Estimates from a network trained on simulations for real and hypothetical materials (not first-principles results)

Calculations on V_In migration in WInO4 (C2/c, No. 15) (ion charge: 3, path: the easiest) with ML-r²SCAN+U on a learned potential's paths yield a migration barrier of 1.47 eV.

With ML-PBEsol+U, we obtain for LuCd2Cs2F12 (P-1, No. 2) a static permittivity of 8.8.